# Values estimated by a neural network

Calculations on amorphous Ta46Si34Y20 oxynitride with 16% N with ML-DFT (r2SCAN) (remark: a learned potential made the glass) yield an estimated Eg including tail states of 3.10 eV.